These calculated values have been blurred a little, so none is exact

anatase titanium dioxide [I41/amd, no. 141], substitutional Mg on the Ti site neighboring substitutional Y on the Ti site (Mg_{Ti}–Y_{Ti})
functional: approximate HSE06
remark: the host may rearrange around Mg_Ti–Y_Ti(+1); a lower state of Mg_Ti–Y_Ti(+1) may be missing; the host may rearrange around Mg_Ti–Y_Ti(0)
transition level ε(+/0) measured from the VBM: 0.63 eV

gallium nitride, substitutional Al on the Ga site neighboring a vacancy on the Ga sublattice (Al_{Ga}–V_{Ga})
functional: approximate HSE06
association energy (positive means attraction) for Al_{Ga}⁰ + V_{Ga}²⁻ → (Al_{Ga}–V_{Ga})²⁻: -0.28 eV

α-Al2O3 [R-3c], C on Al's site next to Ga on Al's site
functional: approximate HSE06
remark: C_Al–Ga_Al(-1) has rearranged away from the named sites
association energy (positive means attraction) for C_{Al}⁻ + Ga_{Al}⁰ → (C_{Al}–Ga_{Al})⁻: -0.02 eV

cubic scandium oxide, substitutional N on the O site neighboring substitutional Si on the Sc site (N_{O}–Si_{Sc})
functional: approximate HSE06
association energy (positive means attraction) for N_{O}³⁺ + Si_{Sc}⁺ → (N_{O}–Si_{Sc})⁴⁺: 1.16 eV

α-quartz SiO2 [P3221], C on Si's site next to Ge on Si's site
functional: approximate HSE06
association energy (positive means attraction) for Fermi level at the valence band maximum: 0.5 eV

β-silicon nitride, vacancy on the N sublattice neighboring H in an interstitial position (V_{N}–H_{i})
functional: approximate HSE06
remark: the host may rearrange around v_N–H_i(0)
transition level ε(2+/0) measured from the VBM: 1.73 eV

rhombohedral lithium tantalate, diffusion of interstitial Ni, q=0
functional: approximate r2SCAN
energy barrier for migration within the (0 0 1) plane: 0.15 eV

m-hafnium oxide, substitutional Sn on the Hf site neighboring substitutional Ti on the Hf site (Sn_{Hf}–Ti_{Hf})
functional: approximate HSE06
association energy (positive means attraction) for Sn_{Hf}⁰ + Ti_{Hf}⁻ → (Sn_{Hf}–Ti_{Hf})⁻: 0.09 eV

monoclinic zirconia, substitutional Ca on the Zr site neighboring substitutional La on the Zr site (Ca_{Zr}–La_{Zr})
functional: approximate HSE06
remark: the host may rearrange around Ca_Zr–La_Zr(-1)
transition level ε(-/3-) measured from the VBM: 2.03 eV

silicon, Bi substitutional neighboring a Te substitutional (Bi_{Si}–Te_{Si})
functional: approximate HSE06
association energy (positive means attraction) for neutral defects: 0.81 eV

4H-silicon carbide, substitutional P on the C site neighboring N in an interstitial position (P_{C}–N_{i})
functional: approximate HSE06
transition level ε(2+/0) measured from the VBM: 0.94 eV

cubic Y2O3 [Ia-3], vacancy of O next to a vacancy of Y
functional: approximate HSE06
association energy (positive means attraction) for V_{O}⁰ + V_{Y}³⁻ → (V_{O}–V_{Y})³⁻: 0.39 eV

zinc oxide, substitutional Al on the Zn site neighboring substitutional Cu on the Zn site (Al_{Zn}–Cu_{Zn})
functional: approximate HSE06
association energy (positive means attraction) for Al_{Zn}⁺ + Cu_{Zn}⁰ + e⁻ → (Al_{Zn}–Cu_{Zn})⁰: 0.56 eV

zinc telluride, diffusion of interstitial In, q=+3
functional: approximate HSE06
remark: In r2SCAN a form with the displaced host atom further from the guest, or the host further rearranged, lies up to 0.9 eV below the lowest compact form
energy barrier for three-dimensional migration: 0.42 eV

orthorhombic disilicon dinitride oxide, diffusion of interstitial Be, q=+2
functional: approximate HSE06
energy barrier for migration along [0 0 1]: 0.95 eV

diamond (carbon), Sn substitutional neighboring a Sn substitutional (Sn_{C}–Sn_{C})
functional: approximate HSE06
remark: Sn_C–Sn_C(+2) may not be converged
association energy (positive means attraction) for Sn_{C}⁰ + Sn_{C}⁰ + 2 h⁺ → (Sn_{C}–Sn_{C})²⁺: -1.33 eV

rutile germanium dioxide, diffusion of interstitial S, q=0
functional: approximate HSE06
energy barrier for migration along [0 0 1]: 1.29 eV

zinc-blende GaAs [F-43m], Be on Ga's site next to S on As's site
functional: approximate HSE06
association energy (positive means attraction) for neutral defects: 1.53 eV

zincblende boron nitride, substitutional Si on the B site neighboring substitutional Si on the B site (Si_{B}–Si_{B})
functional: approximate HSE06
transition level ε(2+/+) measured down from the CBM: 2.17 eV

AlAs [F-43m], Fe migration by the vacancy mechanism, zinc-blende, on Al's site, paired with a vacancy of Al, charge -3, unpaired electrons: 5
functional: approximate r2SCAN
energy barrier for three-dimensional migration: 1.21 eV

ZnS [F-43m], Mn migration by the interstitial mechanism, zinc-blende, charge +2, unpaired electrons: 5
functional: approximate HSE06
energy barrier for three-dimensional migration: 0.91 eV

beta-Ga2O3 [C2/m], Mg on Ga's site
functional: approximate HSE06
transition level ε(+/0) measured from the VBM: 0.06 eV

zinc selenide, diffusion of interstitial Si, q=0
functional: approximate HSE06
energy barrier for three-dimensional migration: 0.66 eV

zircon-type hafnium silicate, substitutional F on the O site neighboring a vacancy on the Hf sublattice (F_{O}–V_{Hf})
functional: approximate HSE06
association energy (positive means attraction) for F_{O}⁺ + V_{Hf}²⁻ → (F_{O}–V_{Hf})⁻: 2.2 eV

monoclinic ordered Hf0.5Zr0.5O2 [Pc, no. 7], substitutional Al on the Zr site neighboring substitutional Y on the Hf site (Al_{Zr}–Y_{Hf}), an ordered alloy
functional: approximate HSE06
remark: the host may rearrange around Al_Zr–Y_Hf(+1); the host may rearrange around Al_Zr(+1); the host may rearrange around Y_Hf(+1)
association energy (positive means attraction) for Fermi level at the host's own trapped hole's level: 1.32 eV

WSe2 [P63/mmc], Mo migration by the interstitial mechanism, bulk 2H, charge +2, unpaired electrons: 4
functional: approximate r2SCAN
remark: r2SCAN's barrier changed by -0.13 eV from the smaller supercell to the larger, so it may not be converged in the cell's size
energy barrier for migration within the (0 0 1) plane: 1.16 eV

bulk 2H-molybdenum disulfide, diffusion of interstitial Fe, q=+1, unpaired electrons: 3
functional: approximate r2SCAN
energy barrier for migration within the (0 0 1) plane: 0.52 eV

zincblende Si0.5Ge0.5, substitutional Sb on the Si site neighboring a vacancy on the Si sublattice (Sb_{Si}–V_{Si}), an ordered alloy
functional: approximate HSE06
remark: Sb_Si–v_Si(+1) can rearrange into a lower defect; Sb_Si–v_Si(0) can rearrange into a lower defect; Sb_Si–v_Si can rearrange into a lower defect
transition level ε(+/0) measured from the VBM: 0.29 eV

monoclinic IGZO [P2/m, no. 10], substitutional Si on the Ga site neighboring a vacancy on the Zn sublattice (Si_{Ga}–V_{Zn}), an ordered alloy
functional: approximate HSE06
remark: the host may rearrange around Si_Ga–v_Zn(+2); a lower state of Si_Ga–v_Zn(+2) may be missing
transition level ε(2+/-) measured from the VBM: 1.33 eV

bcc tantalum, diffusion of interstitial He
functional: approximate r2SCAN
energy barrier for three-dimensional migration: 0.33 eV

bixbyite indium oxide [Ia-3, no. 206], indium–oxygen divacancy (V_{In}–V_{O})
functional: approximate HSE06
association energy (positive means attraction) for V_{In}³⁻ + V_{O}²⁺ → (V_{In}–V_{O})⁻: 3.21 eV

tetragonal rutile tin dioxide, substitutional Ta on the Sn site neighboring H in an interstitial position (Ta_{Sn}–H_{i})
functional: approximate HSE06
association energy (positive means attraction) for Fermi level in the middle of the gap: -0.43 eV